Surrogate-model predictions

compound	method	remark	result
tetragonal Hf2Ge(101) deposited on cubic YAg(110)	ML-r²SCAN+rVV10	-	work of interfacial separation 2.37 J m⁻²
Fm-3m TbTe(100) on Fd-3m LuIr2(111)	ML-r²SCAN+rVV10	-	work of interfacial separation 2.33 J m⁻²
hexagonal Pd2Si(10-10) deposited on trigonal CdAs2O6(10-11)	ML-r²SCAN+rVV10	this method failed a lab check: work of separation	work of interfacial separation 1.67 J m⁻²
Cu3Au(111)/lithiophosphate-structured Li3PO4(110) stack	ML-r²SCAN+rVV10	this method failed a lab check: a work of adhesion's change between two substrates	work of separation (WoS) 0.57 J m⁻²